1. Zn3Y/ZrO2 gate stack: ML-r²SCAN (remark: a learned potential made the glass; this method failed a lab check) effective work function 3.6 eV
2. Th3NpN6 in R-3: ML-r²SCAN electronic permittivity by r2SCAN 7.7
3. CePd2As2(103) surface in I4/mmm: an ML model of the study of adsorption in HSE06+D4 (starting from r²SCAN+rVV10's structures) adsorption energy of CO by HSE06+D4 -0.9 eV
4. BaSn9Bi2Te5P in P-31m: ML-r²SCAN+rVV10 shear modulus 21 GPa
5. Cu3Mo12PdO24 in P4/m: ML-HSE06 (remark: without LO-TO splitting) top optical phonon 729 cm⁻¹
6. Pm-3m AuZn(100) on R-3m MgCN2(01-12): ML-r²SCAN+rVV10 with HSE06 band edges (remark: this method failed a lab check) electron barrier 2.1 eV
7. Y4Pt9Al24 in Amm2: ML-r²SCAN plasma frequency 3.0 eV
8. SnH2F2(100) surface in Im-3m: ML-r²SCAN surface energy 0.0 J/m²
9. Hf in P63/mmc, dilute Ir solute: ML-r²SCAN heat of solution from its element -0.4 eV
10. Ca3Cr2Si3W3O20 in R3: ML-HSE06 estimated band gap 1.7 eV
11. amorphous Si74Al19La7 oxide: ML-r²SCAN (remark: a learned potential made the glass) estimated gap with tail states 4.5 eV
12. AgMgScMoO6 in P21: ML-r²SCAN, quasi-harmonic to first order mean linear thermal expansion at 300 K by r2SCAN 10 10⁻⁶/K
13. GaAs0.9375P0.0625/MgS0.5625Te0.4375 heterostructure, (110) orientation, at the in-plane lattice constant of InP: ML-HSE06 with spin–orbit coupling (remark: this method failed a lab check) electron barrier from the first layer into the second 1.1 eV
14. amorphous Si26Hf12.2O32.1N29.6: ML-r²SCAN+rVV10 (remark: a learned potential made the glass) formation energy -2.2 eV/atom
15. Al2WO6 in Pnma, Al vacancy: ML-HSE06 (remark: further charges may be stable) transition level above valence band (+1/0) 1.3 eV
16. amorphous Fe53Co26Nb16Ga5: ML-r²SCAN (remark: a learned potential made the glass) formation energy 0.1 eV/atom
17. InAlAs2 (001) contacted by IrO2: ML-r²SCAN interface energy -3.7 J/m²
18. Ag4ZrSe4(102) surface in I-42m, from the bulk band edges: ML-HSE06 ionization potential 6.2 eV
19. CaSi4H2Pb5O18 in P21/c: ML-r²SCAN energy of formation -2.2 eV per atom
20. GaSe (0001) (P-6m2)/rhombohedral RbErO2 (0001) heterointerface, fit 2: ML-r²SCAN+rVV10 with HSE06 band edges (remark: 4f levels left out) valence offset (film less substrate) -0.9 eV
21. W3Ge(001) surface in P4/mmm: ML-r²SCAN surface energy 1.3 J/m²
22. Ba3Tm2O5Cl2 in Cc: ML-r²SCAN mean electron mass 0.7 electron masses
23. Ge5STe4 in I4mm: ML-r²SCAN+rVV10 energy of formation 0.0 eV per atom
24. Mg5Te4S in R3m, (0001) surface: ML-r²SCAN+rVV10 surface energy 0.6 J/m²
25. bilayer CdCl2: ML-r²SCAN+rVV10 (remark: this method failed a lab check) work of separation 0.18 J/m²
26. Al2Ga6Cu10S17 in P-1: ML-r²SCAN and r²SCAN+rVV10 static permittivity 10
27. CaHfO3/SrSn0.5Ti0.5O3 heterostructure, (001) orientation, at the in-plane lattice constant of NdScO3: an ML model of a dielectric-dependent hybrid with spin–orbit coupling (remark: this method failed a lab check) electron barrier from the first layer into the second -1.4 eV
28. Mg3GaSn2O6 in P4/mmm: ML-r²SCAN bulk modulus 111 GPa
29. Ca3Al2F12 in Ia-3d: ML-HSE06 electronic permittivity 1.9
30. AuRh(SO4)2 in C2/m: ML-r²SCAN energy of formation -1.0 eV per atom
31. SrH(OH) in P4/nmm: ML-r²SCAN energy of formation -1.5 eV per atom
32. HTaO3 in P212121, (001) surface, from the bulk band edges: ML-r²SCAN+rVV10 ionization potential 8.3 eV